Predictions of a model fitted to DFT:

ML-r2SCAN shifted to the HSE06 gap run on monoclinic CuTcO₄Br (C2/c, #15) finished: refractive index at 589 nm (along c) = 2.69
ML-r2SCAN meta-GGA run on cubic V₆NiAu (Pm3̄, #200) finished: interband ε2 (1.5 eV) = 48.8
ML-r2SCAN+rVV10 run on tetragonal GdIn₁₇Al₁₈As₃₆ (P4̄m2, #115) finished: lead of parallel spins over the best other order = 0 meV per magnetic atom
ML-r2SCAN meta-GGA run on GaAu8Sn2 (Immm) finished: estimated band gap with spin-orbit coupling = 0.00 eV